Values estimated by a neural network for materials that may not exist:

- GaSiAsO5 (R3), As vacancy migration, ion charge: 2, path: the easiest: ML-r2SCAN on a learned potential's paths migration energy 1.57 eV
- CsAu3Ga4 (P4/mmm), Cs vacancy migration, path: the easiest: ML-r2SCAN+rVV10 on a learned potential's paths migration energy 0.83 eV
- MoN2 (molybdenum dinitride) (R3m), migration of the N interstitial, path: the easiest: ML-r2SCAN+rVV10 on a learned potential's paths migration energy 0.96 eV
- Rb8LiTi3VBr21 (C2/m), Br migration by the vacancy mechanism, charge: -1, path: the easiest: ML-r2SCAN+U+rVV10 on a learned potential's paths migration energy 0.53 eV
- Sm6NpO12 (R-3), O migration by the vacancy mechanism, charge: -2, path: the easiest: ML-HSE06 on a learned potential's paths migration energy 0.84 eV
- Cr2V2O7 (P-1), Cr migration by the interstitial mechanism, charge: 2, path: the easiest: ML-r2SCAN on a learned potential's paths migration energy 1.36 eV
- Bi2MgVO6 (P2_1), migration of the O interstitial, ion charge: -2, path: the easiest: ML-HSE06 on a learned potential's paths migration energy 0.63 eV
- K2PdBi2 (Cmcm), migration of the Bi interstitial, path: the easiest: ML-r2SCAN+rVV10 on a learned potential's paths migration energy 0.32 eV
- TlWO4 (C2/m), migration of the Tl interstitial, ion charge: 3, path: the easiest: ML-HSE06 on a learned potential's paths migration energy 0.36 eV
- LiNpF4 (C2/c), F vacancy migration, ion charge: -1, path: the easiest: ML-r2SCAN on a learned potential's paths migration energy 0.42 eV
- SmMgIn (P-62m), In migration by the interstitial mechanism, path: the easiest: ML-r2SCAN on a learned potential's paths migration energy 0.57 eV
- NbSe2 (niobium(IV) selenide) (R3m), migration of the Se interstitial, path: the easiest: ML-r2SCAN+rVV10 on a learned potential's paths migration energy 0.38 eV